Machine-learning estimates, not calculations

crystal, space group, system, theory, remark, result
diamond-cubic carbon, "Fd-3m, cubic", "Fe interstitial migration, singly positive", estimated HSE06, -, migration barrier 1.14 eV
monoclinic zirconium(IV) oxide, -, pair made of vanadium in an interstitial position and a Sb atom occupying a Zr lattice site, ML-predicted HSE06, -, "binding energy of the complex ((Sb_Zr-vanadium_i) (q = +4) from Sb_Zr (q = +1) + vanadium_i (q = +3), > 0 is attractive) -0.28 eV"
wurtzite aluminium nitride, "P63mc, hexagonal", Ge-Cl pair (Ge_Al–Cl_N), ML-estimated HSE06, -, "binding energy of the complex ((Cl_N-Ge_Al) (q = +3) from Cl_N (q = +2) + Ge_Al (q = +1), > 0 is attractive) -1.44 eV"
α-quartz silicon(IV) oxide, "P3221, trigonal", N-Fe pair (N_i–Fe_Si), estimated HSE06, shallow levels aren't counted, E_CBM - E(1-/2-) 2.25 eV
c-diindium trioxide, -, W-Mn pair (W_In–Mn_In), ML-HSE06, -, "binding energy of the complex (Fermi level at the host's own trapped hole's level, > 0 is attractive) -1.16 eV"
cubic gallium monoarsenide, -, Fe-N pair (Fe_i–N_As), ML-predicted HSE06, -, "binding energy of the complex (neutral defects, > 0 is attractive) 0.16 eV"
4H-carborundum, -, Pd-Mg pair (Pd_C–Mg_Si), estimated HSE06, -, "binding energy of the complex ((Mg_Si-Pd_C) (q = +2) from Mg_Si (q = 0) + Pd_C (q = +2), > 0 is attractive) 3.12 eV"
CuAu-type InGaAs2, -, "Zn-Sc pair (Zn_Ga–Sc_In), ordered alloy structure", estimated HSE06, -, "binding energy of the complex (EF at the CBM, > 0 is attractive) -0.02 eV"